At the ML-r2SCAN+rVV10 level, amorphous Bi66Ta15Nb12Ti7 oxide (remark: a learned potential made the glass) shows a Young's modulus of 58 GPa.
According to ML-r2SCAN+rVV10, amorphous Ba₁₆Se₅₂S₃₂ (at.%) (remark: a learned potential made the glass) has a Young's modulus of 17.1 GPa.
At the ML-r2SCAN+rVV10 level, amorphous Sb₃₅Te₄₈Se₁₇ (at.%) (remark: a learned potential made the glass) shows a Young's modulus of 20.4 GPa.
According to ML-r2SCAN+rVV10, amorphous Si₀.₅₄Al₀.₃₅Y₀.₁₁O₁.₂₄N₀.₃₅ (remark: a learned potential made the glass) has a Young's modulus of 125 GPa.
At the ML-r2SCAN+rVV10 level, amorphous TeO₂–B₂O₃ (78 mol% TeO₂, 22 mol% B₂O₃) (remark: a learned potential made the glass) shows a Young's modulus of 46.3 GPa.
According to ML-r2SCAN+rVV10, amorphous SiO₂–WO₃–Al₂O₃–GeO₂ (55.9 mol% SiO₂, 25.7 mol% WO₃, 11.7 mol% Al₂O₃, 6.7 mol% GeO₂) (remark: a learned potential made the glass) has a Young's modulus of 52.3 GPa.
According to ML-r2SCAN+rVV10, amorphous Sn59As32Ag9 oxide (remark: a learned potential made the glass) has a Young's modulus of 90 GPa.
At the ML-r2SCAN+rVV10 level, amorphous Mo76Ta18Ga6 oxide (remark: a learned potential made the glass) shows a Young's modulus of 45.9 GPa.
According to ML-r2SCAN+rVV10, amorphous Al₀.₄₉Zr₀.₃₁B₀.₂O₁.₃₅N₀.₂ (remark: a learned potential made the glass) has a Young's modulus of 133 GPa.
At the ML-r2SCAN+rVV10 level, amorphous Ta₂O₅–ZrO₂–BaO–GeO₂ (37.9 mol% Ta₂O₅, 27.6 mol% ZrO₂, 24.8 mol% BaO, 9.7 mol% GeO₂) (remark: a learned potential made the glass) shows a Young's modulus of 82 GPa.
According to ML-r2SCAN+rVV10, amorphous SiO₂–Lu₂O₃ (76.5 mol% SiO₂, 23.5 mol% Lu₂O₃) (remark: a learned potential made the glass) has a Young's modulus of 82 GPa.
At the ML-r2SCAN+rVV10 level, amorphous TiO₂–ZrO₂–Al₂O₃–Lu₂O₃ (44.4 mol% TiO₂, 38.6 mol% ZrO₂, 8.8 mol% Al₂O₃, 8.2 mol% Lu₂O₃) (remark: a learned potential made the glass) shows a Young's modulus of 130 GPa.
According to ML-r²SCAN, amorphous Fe₇₁Mo₁₁Co₆B₁₂ (at.%) (remark: a learned potential made the glass; the modulus is about 15% above a fully relaxed glass's) has a Young's modulus of 160 GPa.
At the ML-r2SCAN+rVV10 level, amorphous C₆₃H₃₇ (mass density 1.679 g cm⁻³) (remark: a learned potential made the glass) shows a Young's modulus of 92 GPa.
At the ML-r2SCAN+rVV10 level, amorphous N₄₀Si₃₃B₂₇ (mass density 2.027 g cm⁻³) (remark: a learned potential made the glass) shows a Young's modulus of 111 GPa.
At the ML-r2SCAN+rVV10 level, amorphous SiO₂–CaO–Al₂O₃ (57.6 mol% SiO₂, 37.7 mol% CaO, 4.7 mol% Al₂O₃) (remark: a learned potential made the glass) shows a Young's modulus of 72 GPa.
At the ML-r2SCAN+rVV10 level, amorphous C₅₃H₄₇ (mass density 2.461 g cm⁻³) (remark: a learned potential made the glass) shows a Young's modulus of 401 GPa.
According to ML-r2SCAN+rVV10, amorphous Zr₄₁Ge₄₅Sb₁₄ (at.%) (remark: a learned potential made the glass) has a Young's modulus of 88 GPa.
At the ML-r2SCAN+rVV10 level, amorphous WO₃–HfO₂–Nb₂O₅ (51.4 mol% WO₃, 39.3 mol% HfO₂, 9.3 mol% Nb₂O₅) (remark: a learned potential made the glass) shows a Young's modulus of 55 GPa.
At the ML-r2SCAN+rVV10 level, amorphous Ta₂O₅–HfO₂–Sc₂O₃ (46.5 mol% Ta₂O₅, 42.5 mol% HfO₂, 11 mol% Sc₂O₃) (remark: a learned potential made the glass) shows a Young's modulus of 110 GPa.
According to ML-r²SCAN, amorphous Ni₈₁N₁₉ (at.%) (remark: a learned potential made the glass; the modulus is about 15% above a fully relaxed glass's) has a Young's modulus of 119 GPa.
According to ML-r2SCAN+rVV10, amorphous ZrO₂–Ta₂O₅–TeO₂–GeO₂ (40 mol% ZrO₂, 14.3 mol% Ta₂O₅, 24 mol% TeO₂, 21.7 mol% GeO₂) (remark: a learned potential made the glass) has a Young's modulus of 82 GPa.
At the ML-r2SCAN+rVV10 level, amorphous Al₂O₃–P₂O₅–TiO₂–SiO₂ (41.8 mol% Al₂O₃, 40 mol% P₂O₅, 10.9 mol% TiO₂, 7.3 mol% SiO₂) (remark: a learned potential made the glass) shows a Young's modulus of 79 GPa.
According to ML-r2SCAN+rVV10, amorphous CaO–B₂O₃ (95.8 mol% CaO, 4.2 mol% B₂O₃) (remark: a learned potential made the glass) has a Young's modulus of 68 GPa.
At the ML-r2SCAN+rVV10 level, amorphous B₇₅O₁₂H₁₃ (at.%, mass density 2.380 g cm⁻³) (remark: a learned potential made the glass) shows a Young's modulus of 300 GPa.
At the ML-r2SCAN+rVV10 level, amorphous Mg₁₄Si₃₁Se₅₅ (at.%) (remark: a learned potential made the glass) shows a Young's modulus of 24.9 GPa.
According to ML-r2SCAN+rVV10, amorphous Si₁₆P₅₄H₃₀ (at.%, mass density 2.812 g cm⁻³) (remark: a learned potential made the glass) has a Young's modulus of 132 GPa.
According to ML-r2SCAN+rVV10, amorphous Hf47Mg29Bi24 oxynitride with 35% N (remark: a learned potential made the glass) has a Young's modulus of 114 GPa.
At the ML-r2SCAN+rVV10 level, amorphous Pb46Ti22Sc21Zr11 oxide (remark: a learned potential made the glass) shows a Young's modulus of 59 GPa.
According to ML-r2SCAN+rVV10, amorphous Fe55Zr25B20 oxynitride with 9% N (remark: a learned potential made the glass) has a Young's modulus of 101 GPa.
According to ML-r2SCAN+rVV10, amorphous As34Ga24Bi32Se10 (remark: a learned potential made the glass) has a Young's modulus of 38.2 GPa.
According to ML-r2SCAN+rVV10, amorphous GeO₂-HfO₂-SiO₂ (molar ratio 45:34:21) (remark: a learned potential made the glass) has a Young's modulus of 75 GPa.